1. Zn3Cd2O5 (Pmn2_1, #31), (010) surface: ML-r2SCAN surface energy γ 0.97 J m⁻²
2. Al2Sr3N4 (Pnna, #52): ML-r2SCAN orientation-averaged linear expansion coefficient α(300 K) 9.0 ppm/°C
3. amorphous W69Ta20N11: ML-r2SCAN (remark: a learned potential made the glass) formation energy per atom 0.18 eV/atom
4. LaFeCoBiO6 (P21), (111) surface, from the bulk band edges: ML-r²SCAN+U ionization energy 5.89 eV
5. amorphous P0.63Se0.23La0.09In0.05: ML-r²SCAN+rVV10 (remark: a learned potential made the glass) Young's modulus 37.1 GPa
6. AuSc2Sb (R-3m, #166): ML-r2SCAN shear modulus 30.8 GPa
7. WNiGe (Pnma), Ge and Ni on each other's sites, charge: 0: ML-r2SCAN defect formation energy E_form of a closely spaced antisite pair 1.94 eV
8. orthorhombic TiGe2 (111)/cubic LaCd (110): ML-r²SCAN+rVV10 (remark: this method failed a lab check) ideal work of separation (W_sep) 2.20 J m⁻²
9. amorphous Al29In27Sn26Ga18 oxide: ML-r²SCAN+rVV10 (remark: a learned potential made the glass) Young's modulus 126 GPa
10. Zn5Fe4 (I4/mmm, #139), (112) surface: ML-r2SCAN work function φ 4.24 eV
11. hexagonal CdS (11-20) on a tetragonal Bi2O2Se (101) substrate: ML-r²SCAN+rVV10 with HSE06 band edges valence-band edge of the film above that of the substrate -0.62 eV
12. NbNiAgO4 (P4_322, #95), neutral O vacancy, μ_O at the O-rich limit: ML-r²SCAN+U E_form 3.91 eV